Task: estimate the ML-r2SCAN with HSE06's shift result for a-Si–Al–O–N (30.6 at.% Si, 8.1 at.% Al, 37.4 at.% O and 23.9 at.% N) (remark: a learned potential made the glass; this method failed a lab check).
Answer: estimated Tauc band gap 5.4 eV

Task: estimate the ML-r2SCAN+rVV10 result for amorphous Sn90Mg10 oxide (remark: a learned potential made the glass).
Answer: density (d) 6.4 g/cm3

Task: estimate the ML-DFT-r2SCAN result for largely disordered ScMo on top of HfO$_2$ (remark: a learned potential made the glass; this method failed a lab check).
Answer: effective work function (EWF) 3.5 eV

Task: estimate the ML-r2SCAN+rVV10 result for a neutral Ni vacancy in Ta2NiSe7 [C2/m] (Ni-rich).
Answer: E$_{form}$ 1.9 eV